monoclinic SiOF2 (P2_1) was studied in ML-r2SCAN+rVV10, where its mh* (DOS) equals 15 m_0.

rhombohedral NaInSiO4 (R3) was studied in ML-DFT-r2SCAN, where its mh* (DOS) equals 14 m_0.

triclinic La3CCl5 (P-1) was studied in ML-r2SCAN+rVV10, where its mh* (DOS) equals 4 m_0.

Within ML-r2SCAN+U, tetragonal Cs2BaU2O7 (I4/mmm) is found to have a mh* (DOS) of 34 m_0.